# Predictions of a model fitted to DFT for real and hypothetical materials

[ML-r²SCAN] amorphous HfO2 with a crystalline Zr3WC4 metal gate, with 7 O/nm² at the interface (remark: a learned potential made the glass): unrelaxed work of separation = 2.47 J/m2